ML-HSE06 + spin-orbit coupling predicts that the junction between In0.375Al0.375Ga0.25P0.9375Sb0.0625 and Si0.5625Ge0.3125Sn0.125, strained to Si0.5Ge0.5 (001) (remark: this method failed a lab check) has a hole barrier from the first layer into the second of -0.69 eV.
ML-r2SCAN predicts that K2Sr2PoSF8 (space group P3m1) has a bulk modulus of 47.6 GPa.
ML-r2SCAN+U and HSE06 predicts that CdCoPuO6 (space group P-31c) has an electronic permittivity of 5.97.
ML-r2SCAN predicts that K4Rb8Ac3ScF24 (space group P-1) has a static dielectric constant of 7.5.